| compound | symmetry | case | method | ionization potential (IP) [eV] |
|---|---|---|---|---|
| Sr2LaAgF8 | I4/mmm | (001) surface | ML-r²SCAN | 6.31 |
| Ge2TeSe | R-3m | (21-34) surface | ML-r²SCAN | 4.46 |
| Ba3GeO5 | R3m | (11-20) surface | ML-r2SCAN+rVV10 | 3.18 |
| Ca3ZnNb2O9 | P-3m1 | (01-12) surface | ML-r²SCAN | 6.17 |
| Rb2CeSc2Se6(100) surface | C2/m | - | ML-r²SCAN | 3.86 |
| NbAl4InB2O12(111) surface | P1 | - | ML-r²SCAN | 5.84 |
| Sr2CeSnO6(11-2) surface | P-1 | - | ML-r²SCAN | 5.87 |
| K2RuO4(001) surface | Pnma | - | ML-r²SCAN | 3.63 |
| ScZnFeO4(11-20) surface | R3m | - | ML-r2SCAN+U | 5.50 |
| ScSBr | R-3m | (0001) surface | ML-r2SCAN+rVV10 | 6.96 |
| ThAl4C4(130) surface | I4/m | - | ML-r2SCAN+rVV10 | 4.09 |
| SrYAgSe3(100) surface | C2/m | - | ML-r2SCAN+rVV10 | 5.02 |